Every entry in this file is a machine-learned estimate of what the listed functional would return, not a calculated or measured result. Some random noise has been added.

Next is a layer of Ni(111) on a substrate of Si3N4(0001) (β-silicon nitride structure) with 4.0e14 Ti atoms per square centimetre sandwiched between them (remark: not checked against measurements), where estimated r2SCAN puts the relaxed film-substrate work of separation at 3.69 J/m².
With estimated r2SCAN+rVV10, the work of adhesion (energy per area to part the interface into relaxed surfaces, leaving the impurity where the energy is lower) for the Pb(111)/RuB2(110) (ruthenium diboride structure) junction incorporating 4.6e14 B atoms per square centimetre (remark: this method has passed no lab check, and failed one on pairs that react) is 1.5 J/m².
Method: estimated HSE06; property: defect-defect binding energy; structure: the 1NN complex of Ta at an interstitial site with an extra Fe atom between lattice sites in Y2O3 (remark: all defects neutral); value: about 2.2 eV.
In the estimated HSE06 description of an empty Mo lattice site in the first coordination shell of Cr occupying one Mo site in monolayer MoS2, the pair binding energy (neutral charge states, negative if unbound) is 0.7 eV.
The estimated r2SCAN result for the interfacial segregation energy of the V3Ge/Si(110) heterointerface hosting the Ru interstitial (remark: an idealized interface) is -2.4 eV.
In this work, the segregation energy (final minus initial energy as the dopant leaves the semiconductor interior for the best interface site) for an interstitial Cl atom at the plane of contact between Lu3Si5 and Si(111) (remark: an idealized interface) at the estimated r2SCAN level is about -2.4 eV.
The value we adopt for the estimated HSE06 defect binding energy (pair and separate parts all uncharged, positive means bound) of the nearest-neighbour pair of one Fe atom in an interstitial position and the Pt_i defect in rhombohedral LaAlO3 is 1.1 eV.
With exchange and correlation described by estimated r2SCAN+rVV10, the work of separation (relaxed separated slabs minus the joined interface, per unit area, with the impurity on its preferred side) for the Ag(111)/Ti-ended Mn5Si3-type Ti5Si3(10-11) stack with an amount of O equivalent to 2/3 ML between the layers (remark: this method has passed no lab check, and failed one on pairs that react) is about 0.9 J/m2.
